Output of a DFT surrogate for known or invented materials.

We ran ML-DFT-r2SCAN on Ge2 Hf1 (P4/nmm) and found that its estimated band gap is 0.00 eV. When a film of amorphous Sr₂Sc₂O₅ on 3C-SiC is calculated with ML-r2SCAN with hybrid band edges (remark: a learned potential made the glass; this method failed a lab check), the electron barrier is 2.63 eV. When non-crystalline Si₂₆.₇Sr₆.₃Ta₂.₁O₆₄.₉ is calculated with ML-DFT-r2SCAN (remark: a learned potential made the glass), the formation energy is -3.00 eV/atom. When a film of amorphous Ga₀.₅Si₀.₅Se₁.₅N₀.₁₇ on SiGe is calculated with ML-r2SCAN with hybrid band edges (remark: a learned potential made the glass; this method failed a lab check), the electron barrier is 1.38 eV. When Cu2 Ge1 S1 Se2 (Cc) is calculated with ML-DFT-r2SCAN (remark: without LO-TO splitting), the highest zone-center phonon frequency is 347 cm⁻¹. When Li12 Sc6 Sn1(32-51) surface (R-3) is calculated with ML-DFT-r2SCAN, the work function is 3.13 eV. We ran ML-DFT-r2SCAN on the neutral V_Sr defect in In2 Sr1 (P6₃/mmc) (Sr-rich) and found that its formation energy is 2.01 eV. We ran ML-r2SCAN with HSE06 band edges on Ce on La's site in La(N3)F2 (P21/m) (in the growth that favours it most) (remark: further charges may be stable) and found that its formation energy with Fermi level in mid gap is 0.67 eV. We ran ML-r2SCAN with HSE06 band edges on the Mg_Al defect in Ag1 Al2 Cu1 O4 (P-6m2) (in the growth that favours it most) (remark: further charges may be stable) and found that its formation energy with Fermi level in mid gap is -0.08 eV. We ran ML-HSE06 on a learned potential's paths on diffusion of interstitial Pd in Br2 Mg1 O5 Pd2 Se1 Zn1 (Pccn) (ion charge: 2, path: the easiest) and found that its migration barrier is 0.68 eV. We ran ML-DFT-PBEsol on Mo8 Ti1 (C2/m) and found that its resistivity at 300 K is 7.0 μΩ cm. We ran ML-DFT-PBEsol on Ge1 Te4 Y5(211) surface (I4/m) and found that its work function is 3.09 eV. When Li on Zn's site in BaZn5As4 (P-3m1) (in the growth that favours it most) is calculated with ML-r2SCAN with HSE06 band edges (remark: further charges may be stable), the formation energy with Fermi level in mid gap is -0.25 eV. When the K₀.₅Na₀.₅TaO₃/LaAl₀.₂₅Sc₀.₇₅O₃ heterojunction grown on Sr₀.₅Ca₀.₅SnO₃(001) is calculated with an ML model of a dielectric-dependent hybrid with spin–orbit coupling (remark: this method failed a lab check), the hole barrier from the first layer into the second is -0.10 eV. We ran ML-DFT-PBEsol on the neutral V_O defect in Ag1 O2 P1 Y2 (P6₃/mmc) (O-rich) and found that its formation energy is 5.96 eV. When C₉H₇BN₁₀ (P-1) is calculated with ML-r2SCAN+rVV10, the hole mass is 11.9 m_e. We ran ML-DFT-r2SCAN on the (01-12) surface of CdHfF6 (R-3) and found that its ionization potential is 9.92 eV. We ran ML-DFT-HSE06 on Nb on Hf's site in Hf2ON2 (P1) (remark: further charges may be stable) and found that its transition level above valence band (0/-1) is 2.90 eV. When the (110) surface of SrMnO3 (C2221) (from the bulk band edges) is calculated with ML-r2SCAN+U, the ionization potential is 5.08 eV. We ran ML-r2SCAN with HSE06 band edges on the Cdᵢ defect in Cd7 Cr2 O6 S8 Sb2 (Pmn2₁) (in the growth that favours it most) (remark: further charges may be stable) and found that its formation energy with Fermi level in mid gap is 1.92 eV. When AlAs0.4375Sb0.5625/AlAs0.8125P0.1875 on InP(001) is calculated with ML-HSE06 with spin–orbit coupling (remark: this method failed a lab check), the hole barrier from the first layer into the second is 0.50 eV. When non-crystalline GeTeS (atomic ratio Ge:Te:S = 33:26:41) is calculated with ML-r2SCAN+rVV10 (remark: a learned potential made the glass), the Young's modulus is 19.9 GPa. When F5 Ni1 Tl1 (C2/c) is calculated with ML-DFT-r2SCAN (remark: without LO-TO splitting), the highest zone-center phonon frequency is 546 cm⁻¹. When the β-Al₀.₅In₀.₅GaO₃/β-(Al₀.₆₂₅Ga₀.₃₇₅)₂O₃ heterojunction grown on β-In₀.₅Ga₁.₅O₃(−201) is calculated with an ML model of a dielectric-dependent hybrid with spin–orbit coupling (remark: this method failed a lab check), the hole barrier from the first layer into the second is 0.49 eV.